Crystal, Space group, System, Theory, Remark, Result
GaInBa4Sb4O13, #14, native Ga interstitial, ML-DD-RSH-CAM, further charges may be stable, (+1/0) thermodynamic transition level above the valence band edge 3.3 eV
film of V (110) on Ti-terminated CaTiO3 (010) (orthorhombic perovskite type), -, -, ML-r2SCAN+rVV10 with HSE06 band edges, -, electron Schottky barrier 0.2 eV
IrCr2Te6(11-1) surface, #12, -, ML-r2SCAN+rVV10, -, E_vac − EF 5.1 eV
ZnBeSi2P4, #82, -, ML-r2SCAN, -, "lattice contribution to the thermal conductivity at room temperature (directional average, single isotope per element, r2SCAN + BTE) 43 W m⁻¹ K⁻¹"
C2/m Ni3Sn4(100) on C2/c SrGeO3(100), -, -, ML-r2SCAN+rVV10, this method failed a lab check, work of separation per unit area 1.0 J/m^2
TeSeO, P1, "Si on Te's site, in the growth that favours it most", ML-r2SCAN with HSE06 band edges, further charges may be stable, formation energy ΔEf with the Fermi level at the center of the bandgap 3.8 eV
Y3Sc3Nb3GaRu9, P1, -, ML-r2SCAN, -, intraband plasma frequency 3.2 eV
Ti4GaAs, P4/mcc, "As and Ga on each other's sites, charge: 0", ML-r2SCAN, -, formation energy of a close antisite pair 0.8 eV
KNdS2 (10-14)/Pb (110) interface, -, -, ML-r2SCAN+rVV10, this method failed a lab check, work of separation per unit area 0.6 J/m^2
Zn3IrMg4, #123, -, ML-r2SCAN, -, bulk modulus B0 73 GPa
bixbyite-type Pr2O3 (110)/Ba3W2O9 (01-12) interface, -, -, ML-r2SCAN+rVV10, this method failed a lab check, work of separation per unit area 0.9 J/m^2
Lu3CaCO3, #214, -, ML-r2SCAN, -, predicted bandgap energy 0.0 eV
Ag with Br in solid solution (500 K), -, -, ML-r2SCAN, -, grain boundary segregation free energy -0.6 eV
rhombohedral Ga2O3 (10-11)/SrS (100) interface, -, -, ML-r2SCAN+rVV10, this method failed a lab check, work of separation per unit area 1.1 J/m^2
Ti9Mg2N10(10-11) surface, #164, -, ML-RPBE, -, ΔE_CO* (RPBE) -1.4 eV
film of W (110) on Ti-terminated CaTiO3 (010) (orthorhombic perovskite type), -, -, ML-r2SCAN+rVV10 with HSE06 band edges, -, electron Schottky barrier 0.3 eV